Machine-learning estimates, not calculations

| Crystal | Method | Remark | Work of separation [J m-2] |
|---|---|---|---|
| Fd-3m HfMo2(111) on R-3m B6P(0001) | ML-predicted r²SCAN+rVV10 | this method failed a lab check: work of separation | 5 |
| tetragonal ZrSiS(001) covered by rock-salt PaN(100) | ML-predicted r²SCAN+rVV10 | - | 2.26 |
| hexagonal GaN(10-10) covered by orthorhombic Mo2C(111) | ML-predicted r²SCAN+rVV10 | this method failed a lab check: work of separation | 2.7 |
| hexagonal MoTe2(0001) covered by orthorhombic PtGe(101) | ML-predicted r²SCAN+rVV10 | this method failed a lab check: work of separation | 0.71 |
| cubic Ca(111) covered by fcc Al(100) | ML-predicted r²SCAN+rVV10 | - | 1.69 |
| Cmcm ZrSi2(010) on I-42d CuBS2(101) | ML-predicted r²SCAN+rVV10 | this method failed a lab check: work of separation | 2.49 |
| Cmcm YSi(001) on P21/c HfO2(10-1) | ML-predicted r²SCAN+rVV10 | this method failed a lab check: work of separation | 1.59 |
| CsCl-type HoHg(100) covered by rhombohedral LaCuO3(01-12) | ML-predicted r²SCAN+rVV10 | - | 6.75 |
| CsCl-type TmTl(111) covered by delafossite PtCoO2(01-12) | ML-predicted r²SCAN+rVV10 | - | 3.2 |
| Im-3m Cs(100) on Immm V3B4(110) | ML-predicted r²SCAN+rVV10 | - | 1.21 |
| orthorhombic Bi2O2S(110) covered by tetragonal TiAl(101) | ML-predicted r²SCAN+rVV10 | this method failed a lab check: work of separation | 2.25 |
| orthorhombic CaCl2(010) covered by hexagonal WS2(0001) | ML-predicted r²SCAN+rVV10 | - | 0.15 |